1. interface of β-AlLu₀.₅Ga₀.₅S₃ with β-AlIn₀.₂₅Ga₀.₇₅O₃, (010) orientation, at the in-plane lattice constant of β-Ga₂O₃: an ML model of a dielectric-dependent hybrid with spin–orbit coupling (remark: this method failed a lab check) VBO (β-AlLu₀.₅Ga₀.₅S₃ − β-AlIn₀.₂₅Ga₀.₇₅O₃) 0.2 eV
2. SeSnCl4 (P-1), (001) surface, from the bulk band edges: ML-DFT-HSE06 ionization energy 7.6 eV
3. hexagonal Sc₅ZnTl₃ (P6₃/mcm): ML-DFT-r2SCAN plasma frequency 2.2 eV
4. Al0.6875Ga0.3125As0.4375Sb0.5625/GaAs0.5Sb0.5 on InP(001): ML-HSE06 with spin–orbit coupling (remark: this method failed a lab check) CBO (GaAs₀.₅Sb₀.₅ − Al₀.₆₈₇₅Ga₀.₃₁₂₅As₀.₄₃₇₅Sb₀.₅₆₂₅) -0.5 eV
5. monoclinic Tl₂Ga₂Si₂HgTe₉ (P2₁): ML-r2SCAN and r2SCAN+rVV10 electronic dielectric constant 10
6. amorphous SiO₂/HfO₂ stack with an oxide layer whose cations are 75% dysprosium and 25% yttrium: ML-DFT-r2SCAN (remark: a learned potential made the glass; this method failed a lab check; the HfO2 is largely crystalline) shift in threshold voltage -0.39 V
7. cubic ZnO₂ (Pa-3), N_O defect: ML-DFT-HSE06 (remark: further charges may be stable) (0/−1) charge transition level above the VBM 2.0 eV
8. monoclinic Pd₈CuSi₂ (C2/m): ML-DFT-r2SCAN plasma frequency 4.6 eV
9. tetragonal Sr₄Zn₅As₂P₈ (P4₁2₁2), (110) facet: ML-r2SCAN+rVV10 surface energy 0.8 J/m^2
10. rhombohedral Tl₄Rh₃PS₈ (R-3m): ML-DFT-r2SCAN average electron effective mass 0.4 m₀
11. orthorhombic SrIn₂GeO₆ (Cmc2₁): ML-r2SCAN+U direction-averaged coefficient of linear thermal expansion (CLTE) at room temperature 8 10⁻⁶/K
12. monoclinic ZnGa₂I₈ (C2/m), (110) facet: ML-r2SCAN+rVV10 ionization energy 6.5 eV